Approximate values: calculated results with some random noise added.

For Cr migration by the interstitial mechanism in Si2N2O (Cmc21, orthorhombic, charge +2, unpaired electrons: 4), the migration barrier along [0 0 1] at the approximate HSE06 level of theory is about 0.2 eV.
Within the approximate HSE06 approximation, the migration barrier along [0 0 1] for Br_i migration in zircon-type hafnium silicate (I4_1/amd, singly negative) (remark: In r2SCAN a form with the displaced host atom further from the guest, or the host further rearranged, lies up to 1.1 eV below the lowest compact form) takes the value 0.0 eV.
We consider Ga_i migration in bixbyite scandium oxide (Ia-3, triply positive), for which the approximate HSE06 3D migration barrier is about 1.6 eV.
Within approximate HSE06, the 3D migration barrier for Co_i migration in zinc blende indium phosphide (F-43m, singly positive, unpaired electrons: 2) (remark: The search reached its limit of time before it had tried every likely hop, so a lower path is likelier than usual) comes to 0.46 eV.
For reference, the approximate HSE06 3D migration barrier for Br_i migration in bixbyite scandium oxide (Ia-3, singly negative) (remark: In r2SCAN a form with the displaced host atom further from the guest, or the host further rearranged, lies up to 1.2 eV below the lowest compact form) is about 1.7 eV.
According to approximate r²SCAN, the migration energy barrier Em parallel to the (0 0 1) plane for Ta_i migration in wurtzite aluminum nitride (P6_3mc, doubly positive, unpaired electrons: 1) equals 1.6 eV.
[approximate HSE06] The 3D migration barrier for V_O-mediated C_O diffusion in α-quartz germanium dioxide (P3_121, net charge 0, unpaired electrons: 2) is about 2.43 eV.
Next is V_O-mediated Cl_O diffusion in rutile titanium dioxide (P4_2/mnm, triply positive), where approximate r²SCAN puts the 3D migration barrier at 1.92 eV.
Estimated 3D migration barrier for Sn migration by the vacancy mechanism in GaAs (F-43m, zinc-blende, on Ga's site, paired with a vacancy of Ga, charge -2) (approximate HSE06): about 2.62 eV.
